Predictions of a model fitted to DFT.

Crystal & Symmetry & Case & Functional & Remark & Result \\
\hline
Ca$_{2}$CrPt$_{4}$Ga$_{3}$ & P$\bar{4}$m2, tetragonal & - & ML-DFT-r2SCAN & - & ħω_p 2.60 eV \\
melt-quenched amorphous NbBiO$_{x}$ (Nb:Bi = 91:9) & - & - & ML-r2SCAN+rVV10 & a learned potential made the glass & energy of formation ΔE$_{f}$ -2.75 eV per atom \\
Rb2MoAs2O9 & P-1 & - & ML-DFT-HSE06 & - & predicted band-gap energy 4.30 eV \\
Li$_{2}$PbSiSe$_{4}$ & I$\bar{4}$2m, tetragonal & - & ML-r2SCAN+rVV10 & - & E$_{form}$ -0.93 eV per atom \\
ordered Sr$_{0.125}$Ca$_{0.875}$Zr$_{0.5}$Ti$_{0.5}$O$_{3}$ (101) surface & Fmm2, orthorhombic & - & ML-DFT-r2SCAN & - & surface energy γ 1.25 J/m^2 \\
PtAs$_{2}$(100)/TiS$_{2}$(0001) heterostructure & - & - & ML-r2SCAN+rVV10 with HSE06 band edges & - & valence band offset (PtAs$_{2}$ relative to TiS$_{2}$) -0.17 eV \\
film of Yb(110) on GaAs(111)B & - & - & ML-r2SCAN+rVV10 & this method failed a lab check & W$_{sep}$ 2.55 J/m^2 \\
TiNbCu & P4/nmm, tetragonal & - & ML-DFT-r2SCAN & - & modulus of elasticity in shear 52 GPa \\
ordered K$_{1.5}$Li$_{0.5}$BeF$_{4}$ & P$\bar{3}$m1, trigonal & - & ML-DFT-r2SCAN & - & static relative permittivity 7.3 \\
YRh$_{2}$Pt$_{3}$ & I$\bar{4}$3m, cubic & - & ML-PBEsol + SOC & - & intrinsic resistivity at 300 K 55 μΩ-cm \\
melt-quenched amorphous Al-B-O-N (cation ratio Al:B = 95:5, N/(N+O) = 0.27) & - & - & ML-DFT-r2SCAN & a learned potential made the glass & total dielectric constant (electronic + ionic) 8.8 \\
RaPa$_{2}$P$_{4}$ & Fd$\bar{3}$m, cubic & - & ML-DFT-r2SCAN & - & m$_{h}$* 1.63 m_0 \\
Hf$_{3}$Rh$_{5}$/Si(110) & - & - & ML-DFT-r2SCAN & - & interface energy E$_{int}$ 0.04 J/m^2 \\
ZrScMn$_{8}$B$_{8}$ & P2$_{1}$/m, monoclinic & - & ML-DFT-r2SCAN & - & bulk modulus B 184 GPa \\
P4/mmm BaNb7O9(001) on Pnma Sb2Se3(100) & - & - & ML-r2SCAN+rVV10 with HSE06 band edges & this method failed a lab check & n-SBH 0.01 eV \\
Li(110)/Ta$_{2}$O$_{5}$(111) interface & - & - & ML-r2SCAN+rVV10 with HSE06 band edges & - & n-SBH 0.40 eV \\
Ta(110) on NiSi2(111) (fluorite structure) & - & - & ML-r2SCAN+rVV10 & this method failed a lab check & W$_{sep}$ 3.92 J/m^2 \\
Zn$_{5}$MoSeS$_{4}$ & P6$_{3}$mc, hexagonal & - & ML-r2SCAN+rVV10 & - & effective mass of electrons 1.77 m_0 \\
TaReIrAl & P2$_{1}$, monoclinic & - & ML-DFT-r2SCAN & - & E$_{form}$ -0.61 eV per atom \\
Sc$_{2}$RhPd (100) surface & P4/mmm, tetragonal & - & ML-DFT-PBEsol & - & WF 3.79 eV \\
Dy$_{2}$FeNiOs$_{2}$ & Imma, orthorhombic & - & ML-DFT-r2SCAN & 4f levels left out & predicted band-gap energy 0.00 eV \\
junction between In$_{0.0625}$Al$_{0.875}$Ga$_{0.0625}$N and Al$_{0.875}$In$_{0.125}$N, pseudomorphic on Al$_{0.25}$Ga$_{0.75}$N(0001) & - & - & ML-HSE06 + SOC & this method failed a lab check & conduction band offset (In$_{0.125}$Al$_{0.875}$N relative to In$_{0.0625}$Al$_{0.875}$Ga$_{0.0625}$N) -0.29 eV \\
Li$_{8}$Ta$_{2}$O$_{9}$ & P$\bar{1}$, triclinic & Co on the Ta site & ML-DFT-HSE06 & further charges may be stable & (+1/0) defect level above the top of the valence band 0.74 eV \\
BaNb$_{2}$O$_{6}$ (barium metaniobate) & Pbam, orthorhombic & Gd on the Ba site, in the growth that favours it most & ML-r2SCAN with HSE06 band edges & further charges may be stable & energy of defect formation with the Fermi level at the gap centre -0.99 eV \\